Estimates for ideal, clean interfaces

Within ML-predicted r²SCAN+rVV10, trigonal V6C5(0001) grown on hexagonal V2AlC(0001) is found to have a work of separation of 7.05 J m-2.

Within ML-predicted r²SCAN+rVV10, Zr(0001) on Mo-ended SrMoO3(001) (cubic perovskite structure) (remark: this method has passed no lab check, and failed one on pairs that react) is found to have a work of separation of 3.74 J m-2.

Within ML-predicted r²SCAN+rVV10, Fm-3m ScAs(100) on P-62m TaN(10-10) is found to have a work of separation of 2.35 J m-2.

Within ML-predicted r²SCAN+rVV10, cubic YPt3(100) grown on tetragonal TaO2(100) is found to have a work of separation of 2.02 J m-2.

Im-3m Na(100) on Fd-3m Pd13Te3(100) was studied in ML-predicted r²SCAN+rVV10, where its work of separation equals 1.73 J m-2.

tetragonal Zr5Te4(110) grown on cubic Fe(110) was studied in ML-predicted r²SCAN+rVV10, where its work of separation equals 2.09 J m-2.

Within ML-predicted r²SCAN+rVV10, cubic LuRh2(100) grown on cubic MgAg(100) is found to have a work of separation of 2.88 J m-2.

rhombohedral RbLaS2(10-14) grown on cubic CdTe(110) was studied in ML-predicted r²SCAN+rVV10, where its work of separation equals 0.44 J m-2.

Within ML-predicted r²SCAN+rVV10, cubic Rh(110) grown on cubic AlSb(110) (remark: this method failed a lab check: work of separation) is found to have a work of separation of 3.09 J m-2.

cubic Al(111) grown on cubic YZn(111) was studied in ML-predicted r²SCAN+rVV10, where its work of separation equals 2.28 J m-2.

Within ML-predicted r²SCAN+rVV10, Fm-3m Au(111) on I4/mcm CoSn2(101) is found to have a work of separation of 1.88 J m-2.

Within ML-predicted r²SCAN+rVV10, cubic Cu(110) grown on hexagonal MoP(0001) is found to have a work of separation of 3.88 J m-2.